Rough figures, taken from calculations and perturbed at random.

This section concerns Mg in the Cu matrix (T = 400 K), whose lowest site segregation energy ΔE_seg in approximate r²SCAN is -0.69 eV.
If approximate r²SCAN is used for S in the Rh matrix (T = 850 K), the resulting lowest site segregation energy ΔE_seg is about -1.97 eV.
Within approximate r²SCAN, the lowest site segregation energy ΔE_seg for I in Ta at 650 K comes to about -1.25 eV.
If approximate r²SCAN is used for Rh in the W matrix (T = 500 K), the resulting lowest site segregation energy ΔE_seg is about -2.04 eV.
